These calculated values have been blurred a little, so none is exact

[approximate HSE06] beta-Ga2O3 [C2/m], complex of substitutional Be on the Ga site and Be occupying one Ga site at nearest-neighbour separation: energy gain upon Be_Ga(-1) + Be_Ga(0) → Be_Ga–Be_Ga(-1) = 0.4 eV
[approximate HSE06] α-Al2O3, C substituting for O directly beside a single Zr atom replacing Al (remark: C_O–Zr_Al(+7) has rearranged away from the named sites; C_O–Zr_Al(+7) may not be converged; the host may rearrange around C_O–Zr_Al(+7); C_O(+6) may not be converged): stabilization energy of the pair in C_O(+6) + Zr_Al(+1) → C_O–Zr_Al(+7) = -2.46 eV